## amorphous Y–Ti–O–N (24.5 at.% Y, 17.7 at.% Ti, 28.9 at.% O and 28.9 at.% N)
ML-DFT-r2SCAN results
remark: a learned potential made the glass
static relative permittivity εr: 24.5

## barium manganese arsenide (P-3m1), arsenic monovacancy
ML-DD-RSH-CAM results
remark: further charges may be stable
(0/+1) donor level above the valence band: 1.12 eV

## Ni4AlSi (Pmc21)
ML-DFT-r2SCAN results
G-modulus: 79 GPa

## C₆H₆NO₆PMg (P2₁/m)
ML-DFT-HSE06 results
predicted band gap Eg: 4.17 eV